Machine-learning estimates, not calculations

Task: estimate the ML-estimated HSE06 result for a nearest-neighbor pair of interstitial Fe and Si replacing an As atom in zinc-blende GaAs (space group F-43m).
Answer: neutral-state association energy 1.29 eV

Q: What does ML-predicted HSE06 give for Se migration by the vacancy mechanism in La2O3 (space group P-3m1) (hexagonal, on O's site, paired with a vacancy of O, charge +2)?
A: The hopping barrier for long-range diffusion is 1.86 eV.

Task: estimate the surrogate r2SCAN result for Br on interstitial sites in the -1 charge state in Si (diamond-cubic).
Answer: migration barrier 1.07 eV

Q: What does ML-HSE06 give for a nearest-neighbor pair of Cl at an O site and As on the O site in θ-Al2O3 (remark: shallow levels aren't counted)?
A: The +2/+1 level relative to the VBM is 2.07 eV.